Machine-learning estimates, not calculations

Task: estimate the surrogate r2SCAN+rVV10 result for a Pd(111)/Si2N2O(010) (sinoite type) stack (remark: this method failed its lab check).
Answer: reversible work per unit area to separate the interface into two free surfaces 2.13 J/m2

Q: What does surrogate r2SCAN+rVV10 give for Pm-3n Mo3Ga(100) on I4/mmm TiGa3(001)?
A: The work per unit area to separate the interface into two free surfaces is 4.01 J/m2.